## Zn4Ru4S9O3 (space group No. 12)
ML-r2SCAN results
remark: without LO-TO splitting
highest zone-center phonon frequency: 668 cm⁻¹

## ScTiCoNiAs2 (space group R3m)
ML-HSE06 results
electronic permittivity: 16

## La (space group P63/mmc), dilute Fe solute
ML-r2SCAN results
heat of solution from its element: 1.1 eV

## CuGa2RhS5 (space group No. 11), bromine atom occupying a sulfur lattice site (BrS)
ML-DD-RSH-CAM results
remark: further charges may be stable
transition level above valence band (0/-1): 1.9 eV

## 2L-BaSb2F12
ML-r²SCAN+rVV10 results
remark: this method failed a lab check
work of separation: 0.28 J/m²

## Rh2SnGe2 (0001) surface (space group No. 164)
an ML model of the study of adsorption in HSE06+D4 (starting from r²SCAN's structures) results
adsorption energy of H by HSE06+D4: 0.0 eV

## a-Ta0.7Si0.3O2.35/1L-WS2
ML-r²SCAN with hybrid band edges results
remark: a learned potential made the glass; this method failed a lab check
electron barrier: 0.8 eV

## Ni3Be4Si2 (space group No. 160)
ML-PBEsol + spin-orbit coupling results
resistivity at 300 K: 11 μΩ cm

## Hf4ZnB2 (space group No. 148)
ML-r2SCAN results
formation energy: -0.5 eV per atom

## amorphous Y65Mg35 oxide
ML-HSE06 results
remark: a learned potential made the glass
predicted gap with tail states: 4.7 eV

## β-KBiS2(10-11) deposited on rock-salt KF(100)
ML-r²SCAN+rVV10 with HSE06 band edges results
valence offset (film less substrate): 3.4 eV

## CaY2HfSe6 (space group No. 146), neutral vacant hafnium site (VHf), in the hafnium-rich limit
ML-r²SCAN+rVV10 results
formation energy: 8.1 eV